Machine-learning estimates, not calculations

Task: estimate the ML-r²SCAN+rVV10 result for tetragonal BaNb4O6(001) deposited on cubic boron phosphide (100) (remark: this method failed a lab check: work of separation).
Answer: work of separation W_sep 1.7 J/m^2

Q: What does ML-r²SCAN+rVV10 give for cubic strontium zirconate (100) deposited on hexagonal lanthanum fluoride selenide (10-10)?
A: The work of separation W_sep is 1.21 J/m^2.

Q: What does ML-r²SCAN+rVV10 give for Pnnm OsP2(001) on Fd-3m MgAl2O4(111)?
A: The work of separation W_sep is 2 J/m^2.

Task: estimate the ML-r²SCAN+rVV10 result for tantalum nitride (10-11) [P-6m2] deposited on cubic SiGe(110) (remark: this method failed a lab check: work of separation).
Answer: work of separation W_sep 3.43 J/m^2

Q: What does ML-r²SCAN+rVV10 give for Fm-3m Cu(111) on Cmcm Pd3S(111)?
A: The work of separation W_sep is 3.06 J/m^2.

Q: What does ML-r²SCAN+rVV10 give for hexagonal magnesium(10-11) deposited on hexagonal palladium monotelluride (10-10)?
A: The work of separation W_sep is 1.6 J/m^2.

Q: What does ML-r²SCAN+rVV10 give for P63/mmc PtSb(10-11) on R3m NiS(11-20)?
A: The work of separation W_sep is 1.35 J/m^2.

Q: What does ML-r²SCAN+rVV10 give for tetragonal Ir3Si(101) deposited on cubic iridium(100)?
A: The work of separation W_sep is 5.27 J/m^2.

Task: estimate the ML-r²SCAN+rVV10 result for rhombohedral KSmS2(0001) deposited on zircon-type yttrium orthovanadate (100).
Answer: work of separation W_sep 0.32 J/m^2

Task: estimate the ML-r²SCAN+rVV10 result for MoSi2-type OsAl2(101) deposited on hexagonal tungsten disulfide (0001).
Answer: work of separation W_sep 0.63 J/m^2

Q: What does ML-r²SCAN+rVV10 give for Cmcm ZrSi2(021) on Im-3m V(110)?
A: The work of separation W_sep is 4.32 J/m^2.

Task: estimate the ML-r²SCAN+rVV10 result for cubic niobium nitride (100) deposited on orthorhombic AuSn4(010).
Answer: work of separation W_sep 1.04 J/m^2